# A fitted model's guesses for real and hypothetical materials (not first-principles results)

[ML-r2SCAN and HSE06] orthorhombic GaO₆Y₃ (space group Cmc2₁, #36): C66 = 50.2 GPa
[ML-DFT-r2SCAN] orthorhombic Al₅La₂Zn₅ (space group Pmmm, #47): unscreened Drude plasma energy = 4.44 eV
[ML-DFT-r2SCAN] tetragonal ordered FeGa₀.₅In₀.₅ (space group P4/mmm, #123): maximum on-site magnetic moment = 2.79 μB
[ML-r2SCAN+rVV10 and r2SCAN] orthorhombic Ba₂HfSSe₃ (space group Immm, #71): dimensionless Fröhlich hole–phonon coupling constant = 2.50
[ML-DD-r2SCANH with spin-orbit coupling] Ga2Mo3O12 (space group Pbcn): offset of the lowest direct gap above the band gap computed with DD-r²SCANH = 0.025 eV
[ML-DFT-r2SCAN] Sr2Au4Y3Sn (space group P-4m2): N(EF) = 0.588 per eV per atom
[ML-DFT-r2SCAN] triclinic AuBaF₆ (space group P1̄, #2), T/K = 300: lattice thermal conductivity = 1.89 W/mK
[ML-r2SCAN+rVV10] C6H8ClCuP2 (space group C2/c): mean atomic volume = 11.0 A^3/atom
[ML-r2SCAN shifted to the HSE06 gap] rhombohedral CsFrGa₂H₈ (space group R3̄m, #166): absorption coefficient at 589 nm from direct transitions = 0.0 per μm
[ML-DFT-r2SCAN] hexagonal Pb₃SY₅ (space group P6₃/mcm, #193): C12 = 43 GPa
[ML-DFT-r2SCAN] orthorhombic CaTe₄Y₂ (space group Pnma, #62): C66 = 23.8 GPa
[ML-r2SCAN+rVV10 shifted to the HSE06 gap] monoclinic ordered HgBr₁.₅Cl₀.₅ (space group C2/m, #12): predicted absorption threshold measured from the band-gap energy = 0.238 eV